Surrogate-model predictions

- orthorhombic NiSi(011) grown on fcc Al(100): surrogate r2SCAN+rVV10 work of separation 2.3 J/m2
- fcc Au(111) grown on orthorhombic Cu2SnTe3(010): surrogate r2SCAN+rVV10 work of separation 0.9 J/m2
- cubic ZrRu(100) grown on fluorite-type HgF2(110): surrogate r2SCAN+rVV10 (remark: this method failed a lab check: work of separation) work of separation 5.7 J/m2
- tetragonal MoO2(101) grown on tetragonal TiAl(110): surrogate r2SCAN+rVV10 work of separation 3.1 J/m2
- cubic PdCu3(100) grown on fcc Rh(110): surrogate r2SCAN+rVV10 work of separation 4.2 J/m2
- film of CoAl(110) on Pt-terminated PtCoO2(0001) (delafossite type): surrogate r2SCAN+rVV10 (remark: this method has passed no lab check, and failed one on pairs that react) work of separation 5.7 J/m2
- cubic Nb3Pt(110) grown on B2 YAg(110): surrogate r2SCAN+rVV10 work of separation 3.5 J/m2
- cubic Mo3Ge(111) grown on C15 MgCu2(100): surrogate r2SCAN+rVV10 work of separation 3.3 J/m2
- P21/c HfO2(111) on I4/mcm KInTe2(110): surrogate r2SCAN+rVV10 work of separation 0.4 J/m2
- film of Ce(001) on GaPO4(01−12) (berlinite type): surrogate r2SCAN+rVV10 (remark: this method failed a lab check: a work of adhesion's change between two substrates) work of separation 2.3 J/m2
- tetragonal RbN3(001) grown on cubic BP(100): surrogate r2SCAN+rVV10 work of separation 1.3 J/m2
- film of Au(111) on Pd2Si(10−11) (Fe2P type): surrogate r2SCAN+rVV10 (remark: this method has passed no lab check, and failed one on pairs that react) work of separation 2.3 J/m2